Estimated by a model fitted to DFT

A vacancy of O next to interstitial Co in monoclinic ZrO2 was studied in estimated HSE06 (remark: shallow levels aren't counted), where its +2/+1 level below the conduction band minimum equals 1.74 eV.
A complex of Al at a Ga site and a C atom occupying a Ga site in monoclinic Ga2O3 was studied in ML-estimated HSE06 (remark: shallow levels aren't counted), where its E_C − ε(+2/+1) equals 3.74 eV.
Within surrogate HSE06, a complex of As in place of one Si atom and Y on the Si site in silicon (remark: shallow levels aren't counted) is found to have a CBM-referenced depth of ε(+1/0) of 0.99 eV.
The nearest-neighbour configuration of Sn occupying one C site and a single Ga atom replacing Si in 4H-SiC was studied in estimated HSE06 (remark: shallow levels aren't counted), where its +2/+1 transition level relative to the CBM (downward) equals 3.11 eV.
One Fe atom in an interstitial position directly beside W occupying one Hf site in monoclinic HfO2 was studied in surrogate HSE06 (remark: shallow levels aren't counted), where its CBM-referenced depth of ε(+4/+3) equals 3.73 eV.
The nearest-neighbour pair of a single Si atom replacing Ga and one Be atom in an interstitial position in zinc-blende GaAs was studied in estimated HSE06 (remark: shallow levels aren't counted), where its energy of the +3/+1 transition below the conduction band bottom equals 0.86 eV.
Within ML-HSE06, a complex of an interstitial F atom and the V_N defect at nearest-neighbour separation in h-BN (space group P63/mmc) (remark: shallow levels aren't counted) is found to have a ε(+1/0) measured down from the conduction band edge of 5.04 eV.
The nearest-neighbour pair of substitutional As on the In site and substitutional Y on the In site in zinc-blende InP was studied in surrogate HSE06 (remark: shallow levels aren't counted), where its transition level below conduction band (+2/+1) equals 0.77 eV.
Within ML-predicted HSE06, oxygen at a nitrogen site next to substitutional sulfur on the nitrogen sublattice in Si2N2O (space group Cmc21) (remark: shallow levels aren't counted) is found to have a +2/0 thermodynamic level below the CBM of 3.15 eV.